Estimates, from a fitted model

For each compound: ML-estimated relative permittivity; ML-estimated bulk modulus B [GPa]; ML-estimated highest phonon frequency [cm⁻¹]; ML-estimated volume per atom [Å³/atom]; ML-estimated Debye temperature [kelvins]
Al3Li6Sb5: 16.0 37.0 357 22.1 294
BaZrSi3S9: 10.7 35.0 601 23.8 278
Nb6Sr5O20: 44.8 112 865 13.58 435
Ba0.1Sr1.9YbNbCe0.018O6.04: 29.9 138 782 13.95 432
Sm2MnO4: 17.3 141 599 13.87 394
As6O15SiSmTa: 15.5 42.3 1022 15.24 318
NaZnVO4: 8.1 61 886 13.36 397
Ce2Hf2O7: 22.5 176 677 13.72 430
EuRh2As4O14: 8.6 80 938 13.04 369
LuCa3B3O9: 9.9 103 1347 11.96 492
P63/mmc Sc2TeO2: 21.0 99 542 16.23 386
TaEuFe2O6: 26.8 160 735 11.65 404
Zn2Na4Si3O10: 6.6 69 1005 12.70 468
ErSI: 9.1 25.0 297 32.1 166
Rb2I4Pt: 5.5 10.2 182 44.7 104
Sm1.5Nd0.5O3: 21.6 144 581 15.33 379